To the reader: each result here is what a machine-learned model estimates the named functional would give, not a calculation or measurement. Some random noise has been added.

For reference, the surrogate r2SCAN interfacial segregation energy (energy at the preferred interface site, taking the semiconductor interior as zero) for the C_Si substitutional defect located at the Si(111)/NbAu2 (relaxed from COD 1510446) boundary (remark: an idealized interface) is about -0.8 eV.
For interstitial Al at the plane of contact between Ir (fcc) and Si(110) (remark: an idealized interface), we find the surrogate r2SCAN segregation energy (minimum dopant energy over interface sites minus its energy within the semiconductor) to be about -4.0 eV.
Density functional theory with surrogate r2SCAN puts the segregation energy (final minus initial energy as the dopant leaves the semiconductor interior for the best interface site) for interstitial Ti at the interface of ZrGe2 (C49) on SiGe(110) (remark: an idealized interface) at -2.04 eV.
In this work, the interface segregation energy (lowest-energy interface site minus semiconductor bulk site) for the Mg_Si substitutional defect located at the SiGe(110)/ScGa (relaxed from COD 2310243) boundary (remark: an idealized interface) at the surrogate r2SCAN level is -1.45 eV.
Density functional theory with surrogate r2SCAN puts the bulk-to-interface transfer energy (dopant energy at the best interface site minus that in the semiconductor) for Ga on the Si sublattice placed at the YRh (relaxed from COD 2310893)-on-Si(111) interface (remark: an idealized interface) at -1.1 eV.
If you need the solute segregation energy (energy with the dopant at its preferred interface site less that with it in the semiconductor) for the Bi_Si substitutional defect at the boundary between Si(001) and a film of Ta2Co (relaxed from COD 1524529) (remark: an idealized interface), surrogate r2SCAN gives about -1.3 eV.
If surrogate r2SCAN is used for the Ta/Si(110) heterointerface hosting substitutional Mg (remark: an idealized interface), the resulting segregation energy (energy change on moving the dopant from inside the semiconductor to its most stable interface site) is -2.1 eV.
The interface segregation energy obtained with surrogate r2SCAN for N on a host lattice site at the interface of Si(001) with an overlayer of amorphous Y0.8Al0.2O1.5 (remark: an idealized interface; a learned potential made the glass) is about -2.2 eV.
System: the Pt2Si/SiGe(110) heterointerface hosting an interstitial Mn atom (remark: an idealized interface); functional: surrogate r2SCAN; bulk-to-interface segregation energy: -2.4 eV.
Modelling the Ni_i defect at the Cr/Si(111) interface (remark: an idealized interface) with surrogate r2SCAN, one finds that the bulk-to-interface segregation energy is about -2.3 eV.
The surrogate r2SCAN result for the interfacial dopant segregation energy of a single In atom replacing Si at the interface of amorphous Mg0.8Al0.2O1.1 on Si(001) (remark: an idealized interface; a learned potential made the glass) is -0.1 eV.
The entry for the Ru interstitial at the interface between Bi (arsenic type) and Si(111) (remark: an idealized interface) records the surrogate r2SCAN segregation energy (best interface site versus semiconductor bulk, negative values favour pile-up) as about -0.8 eV.
For B on the Si sublattice at the Si(111) face beneath a layer of Sn (remark: an idealized interface), the surrogate r2SCAN segregation energy is about -0.7 eV.
Surrogate r2SCAN predicts the segregation energy per dopant atom for the P_Ge substitutional defect at the buried interface of Li-covered Ge(111) (remark: an idealized interface) to be about -1.0 eV.
The dopant segregation energy (positive if the dopant prefers the semiconductor interior to every interface site) for interstitial Sc at the Si(111) face beneath a layer of Zr2Si (remark: an idealized interface), according to surrogate r2SCAN, is -1.8 eV.
Checked the surrogate r2SCAN bulk-to-interface transfer energy (dopant energy at the best interface site minus that in the semiconductor) for N on a host lattice site at the plane of contact between ScRu and Si(111) (remark: an idealized interface) and got about -2.9 eV.
Entry for the Ga_Si substitutional defect at the ScPt/SiGe(001) interface (remark: an idealized interface): surrogate r2SCAN bulk-to-interface transfer energy (dopant energy at the best interface site minus that in the semiconductor) = -0.98 eV.
In this work, the interfacial dopant segregation energy for a substitutional In atom at an interface site in the amorphous Zr0.6Tm0.4O1.54N0.17/Si(001) stack (remark: an idealized interface; a learned potential made the glass) at the surrogate r2SCAN level is about -0.7 eV.
